Estimates, from a fitted model

# ML-estimated band gap [electronvolts]
Tm$_2$O$_2$(SeO$_4$) (C2/c) 4.71
Cs2Se (Fm-3m) 3.14
Al2SnO5 5.45
Cs$_2$NaNdB$_2$O$_6$ 5.04
Tm0.9Co0.1Cu3Te3 0.37
Mg$_3$(TaS$_4$)$_2$ 1.78
NdNa₃C₃O₉ 5.83
Cs$_6$Ho$_{21}$Te$_{23.8}$Se$_{10.2}$Cl 1.36
ZnLiO3 3.43
CaPNO$_2$ 5.80
O$_6$Sr$_3$Y$_2$ (Cc) 5.39
TaCrS$_5$ 0.78
Y4FeZr4P3O23 3.32
ErYS$_2$O$_9$ 7.44
CsSn0.96Ge0.04Br3 1.80
GaTiAgTe$_4$ (I-4) 0.55